Estimated by a model fitted to DFT

wurtzite AlN, Lu-Co pair (Lu$_{\mathrm{Al}}$–Co$_{\mathrm{i}}$) by ML-DFT-HSE06 (remark: shallow levels aren't counted) => (2+/+) charge transition level above the VBM 1.64 eV